Machine-learning estimates, not calculations

Q: What does ML-estimated r2SCAN+rVV10 give for Cmcm YSi(001) on F-43m BeTe(110) (remark: this method failed a lab check: work of separation)?
A: The separation work is 0.78 J/m^2.

Task: estimate the ML-estimated r2SCAN+rVV10 result for Pr(0001) (P63/mmc) on a GaAs(110) (F-43m) substrate (remark: this method failed a lab check: work of separation).
Answer: separation work 2.08 J/m^2

Task: estimate the ML-estimated r2SCAN+rVV10 result for Ir(110) (Fm-3m) on a BiO2(100) (C2/c) substrate (remark: this method failed a lab check: work of separation).
Answer: separation work 2.25 J/m^2

Q: What does ML-estimated r2SCAN+rVV10 give for a film of Ce(111) on V-ended V2AlC(0001) (remark: this method has passed no lab check, and failed one on pairs that react)?
A: The ideal work of separation (W_sep) is 3.39 J/m^2.

Task: estimate the ML-estimated r2SCAN+rVV10 result for Th(100) (Fm-3m) on a KErS2(10-14) (R-3m) substrate (remark: this method failed a lab check: work of separation).
Answer: separation work 1.16 J/m^2

Q: What does ML-estimated r2SCAN+rVV10 give for InGaAs2(112) (P-4m2) [zincblende (110)] on a CaSnO3(010) (Pnma) substrate?
A: The separation work is 0.72 J/m^2.

Q: What does ML-estimated r2SCAN+rVV10 give for SrO(100) (Fm-3m) on a SnF4(001) (I4/mmm) substrate?
A: The separation work is 0.43 J/m^2.

Q: What does ML-estimated r2SCAN+rVV10 give for Nb2C(201) (Pnma) on a ScAlN2(100) (Pmc21) [wurtzite (11-20)] substrate (remark: this method failed a lab check: work of separation)?
A: The separation work is 2.31 J/m^2.

Q: What does ML-estimated r2SCAN+rVV10 give for a film of Li(110) on VSi2(0001) (remark: this method has passed no lab check, and failed one on pairs that react)?
A: The ideal work of separation (W_sep) is 1.8 J/m^2.

Task: estimate the ML-estimated r2SCAN+rVV10 result for Nb(100) (Im-3m) on a Ru(10-11) (P63/mmc) substrate.
Answer: separation work 5.2 J/m^2

Task: estimate the ML-estimated r2SCAN+rVV10 result for Pm-3n V3Sb(100) on R-3c AlF3(01-12) (remark: this method failed a lab check: work of separation).
Answer: separation work 1.17 J/m^2

Task: estimate the ML-estimated r2SCAN+rVV10 result for Ni3N(11-21) (P6322) on a Mg(10-11) (P63/mmc) substrate.
Answer: separation work 2.97 J/m^2

Q: What does ML-estimated r2SCAN+rVV10 give for MoGe2(001) (Pnma) on a Pb(100) (Fm-3m) substrate?
A: The separation work is 1.9 J/m^2.

Task: estimate the ML-estimated r2SCAN+rVV10 result for Pm-3m LaMg(100) on P63/mmc C(0001).
Answer: separation work 1.14 J/m^2

Q: What does ML-estimated r2SCAN+rVV10 give for P6/mmm BaAg5(11-21) on P63/mmc Tm(0001)?
A: The separation work is 2.26 J/m^2.

Task: estimate the ML-estimated r2SCAN+rVV10 result for SrHfO3(010) (Pnma) on a Cu2ZnSnSe4(100) (I-4) substrate.
Answer: separation work 0.51 J/m^2